glassy titanium calcium oxide (Ti0.76Ca0.24O1.76) / ML-r²SCAN with HSE06's shift (remark: a learned potential made the glass; this method failed a lab check) / estimated Tauc band gap: 4.2 eV
glassy Ge-S-Te-Se (32 at.% S, 30 at.% Te and 5 at.% Se, balance Ge) / ML-r²SCAN with HSE06's shift (remark: a learned potential made the glass; this method failed a lab check) / estimated Tauc band gap: 0.9 eV